Machine-learning estimates for possibly hypothetical materials (not calculations).

Within ML-HSE06, amorphous Si65Y35 oxynitride with 12% N (remark: a learned potential made the glass) is found to have an estimated Eg (with band tails) of 4.95 eV. Within ML-HSE06, amorphous Si70Al30 oxynitride with 7% N (remark: a learned potential made the glass) is found to have an estimated Eg (with band tails) of 5.25 eV. (SiO2)0.765(La2O3)0.198(Al2O3)0.037 glass was studied in ML-r2SCAN (remark: a learned potential made the glass), where its estimated Eg (with band tails) equals 4.53 eV. (SiO2)0.83(Y2O3)0.111(La2O3)0.058 glass was studied in ML-HSE06 (remark: a learned potential made the glass), where its estimated Eg (with band tails) equals 5.85 eV. (SiO2)0.538(Al2O3)0.228(La2O3)0.152(SrO)0.083 glass was studied in ML-HSE06 (remark: a learned potential made the glass), where its estimated Eg (with band tails) equals 5.60 eV. Within ML-HSE06, (SiO2)0.765(Ta2O5)0.191(Sc2O3)0.043 glass (remark: a learned potential made the glass) is found to have an estimated Eg (with band tails) of 5.16 eV. (Ta2O5)0.346(GeO2)0.529(Y2O3)0.125 glass was studied in ML-HSE06 (remark: a learned potential made the glass), where its estimated Eg (with band tails) equals 4.86 eV. Within ML-HSE06, (SiO2)0.605(Ta2O5)0.235(SrO)0.16 glass (remark: a learned potential made the glass) is found to have an estimated Eg (with band tails) of 5.05 eV.